Sr$_{2}$BN$_{2}$Br [R$\bar{3}$m], S at the N position (S$_\text{N}$) by ML-DD-RSH-CAM (remark: further charges may be stable) -> ε(+/0) − E$_{v}$ 4.04 eV
In$_{2}$Te$_{2}$AsPSe$_{6}$ [P1] by ML-DFT-HSE06 -> estimated band-gap energy 1.66 eV
GaSb–Hg$_{0.0625}$Zn$_{0.9375}$Se$_{0.125}$Te$_{0.875}$ heterointerface on GaSb(001) by ML-HSE06 with spin–orbit coupling (remark: this method failed a lab check) -> conduction band offset (Hg$_{0.0625}$Zn$_{0.9375}$Se$_{0.125}$Te$_{0.875}$ relative to GaSb) 0.34 eV
Mn2FeAlC [P4/mmm], (100) surface by ML-RPBE -> ΔE_H (RPBE) -0.28 eV
ScGe on CdZnTe2(110) by ML-DFT-r2SCAN -> areal energy density of the interface 0.11 J/m^2
InAs$_{1-x}$Sb$_{x}$ (x = 0.25)–Al$_{x}$Ga$_{1-x}$Sb (x = 0.125) heterointerface on Al$_{0.5}$Ga$_{0.5}$Sb(001) by ML-HSE06 with spin–orbit coupling (remark: this method failed a lab check) -> valence band offset (InAs$_{0.75}$Sb$_{0.25}$ relative to Al$_{0.125}$Ga$_{0.875}$Sb) -0.26 eV
GaN/a-Al$_{0.8}$Nd$_{0.2}$O$_{0.91}$N$_{0.39}$ interface by ML-r²SCAN with hybrid band edges (remark: a learned potential made the glass; this method failed a lab check; 4f levels left out) -> conduction band offset (CBO, Al$_{0.8}$Nd$_{0.2}$O$_{0.91}$N$_{0.39}$ minus GaN) 1.75 eV
amorphous Si59Hf28As13 oxide by ML-DFT-r2SCAN (remark: a learned potential made the glass) -> dielectric constant κ (static) 6.59
Ba$_{2}$HfSn$_{2}$ [P1] by ML-r²SCAN+rVV10 -> bulk modulus K 34.7 GPa
R-3 CaSnO3(10-14) on Pm-3m KMgH3(110) by ML-r²SCAN+rVV10 with HSE06 band edges -> valence band offset (CaSnO$_{3}$ relative to KMgH$_{3}$) -1.50 eV
ordered Sc$_{0.75}$Ga$_{0.25}$N [R3m], neutral N vacancy (V$_\text{N}$), under nitrogen-rich conditions by ML-DFT-r2SCAN -> formation enthalpy 2.32 eV
Ti2O3F [Pmn21] by ML-r²SCAN+U (remark: without LO-TO splitting) -> ω$_{max}$(Γ) 744 1/cm
TlCr(PO$_{4}$)$_{2}$ [R$\bar{3}$], neutral O vacancy (V$_\text{O}$), under oxygen-rich conditions by ML-r²SCAN+U -> formation enthalpy 1.40 eV
Ca$_{3}$TiC$_{2}$N$_{6}$ [P$\bar{3}$] by ML-DFT-HSE06 -> ε$_{∞}$ 4.94
4H-SiC/a-Al$_{0.7}$B$_{0.3}$N interface by ML-r²SCAN with hybrid band edges (remark: a learned potential made the glass; this method failed a lab check) -> conduction band offset (CBO, Al$_{0.7}$B$_{0.3}$N$_{1}$ minus 4H-SiC) 0.75 eV
amorphous La59Sb41 oxynitride with 26% N by an ML model of a learned potential -> ρ 5.61 g/cm^3
Tl$_{4}$TiSnO$_{6}$ [P$\bar{1}$], (001) surface plane by ML-r²SCAN+U -> γ$_{surf}$ 0.15 J/m^2
B$_{8}$H$_{16}$O$_{5}$Sn [C2/c] by ML-r²SCAN+rVV10 -> effective hole mass 5.3 m_0
Sr$_{6}$Zr$_{9}$S$_{8}$O$_{16}$ [P2$_{1}$/c] by ML-DFT-HSE06 -> estimated band-gap energy 2.79 eV
Si-Ta-O-N glass (cation ratio Si:Ta = 80:20, N/(N+O) = 0.35) by an ML model of a learned potential -> ρ 3.75 g/cm^3
Ba2Cu6Ag31 [P21/m] by ML-DFT-r2SCAN -> shear elastic modulus 26.3 GPa
CeTe$_{3}$O$_{8}$ [Ia$\bar{3}$] by ML-DFT-r2SCAN -> ε$_{s}$ 27.1
ordered Ga$_{0.75}$Al$_{0.25}$P [P$\bar{4}$3m], Mg at the Ga position (Mg$_\text{Ga}$) by ML-r²SCAN with HSE06 band edges (remark: further charges may be stable) -> acceptor ionization energy (0/-) 0.06 eV
MgSn(PO$_{4}$)$_{2}$ [C2/m] by ML-DFT-r2SCAN -> estimated band-gap energy 3.81 eV
Rb2Hf2GaF13 [P-1] by ML-r²SCAN0 -> ε$_{∞}$ 2.03
KSH [P2$_{1}$/m] by ML-HSE06+D3 -> estimated band-gap energy 4.57 eV
YGa$_{2}$/AlN (10$\bar{1}$0) interface by ML-r²SCAN with HSE06 band edges (remark: this method failed a lab check) -> Schottky barrier to the conduction band 2.42 eV
Hg5Zn7S12 [I-4], S vacancy, in the growth that favours it most by ML-r²SCAN with HSE06 band edges (remark: further charges may be stable) -> energy of defect formation with the Fermi level at the gap centre 1.37 eV
Ge–Te–S glass (27 at.% Ge, 50 at.% Te and 23 at.% S) by ML-r²SCAN with HSE06's shift (remark: a learned potential made the glass; this method failed a lab check) -> estimated Tauc optical gap 0.77 eV
Zn$_{x}$Cd$_{1-x}$Se (x = 0.1875)–Zn$_{x}$Mg$_{1-x}$Se (x = 0.375) heterointerface on InP(001) by ML-HSE06 with spin–orbit coupling (remark: this method failed a lab check) -> conduction band offset (Zn$_{0.375}$Mg$_{0.625}$Se relative to Zn$_{0.1875}$Cd$_{0.8125}$Se) 0.94 eV
Ti$_{2}$Be$_{3}$Si [R$\bar{3}$m], Be–Ti antisite pair, charge: 0 by ML-DFT-r2SCAN -> E$_{f}$ (close antisite pair) 3.11 eV
SrCPH$_{6}$I$_{3}$ [Pm] by ML-DFT-r2SCAN -> ε$_{∞}$ 3.29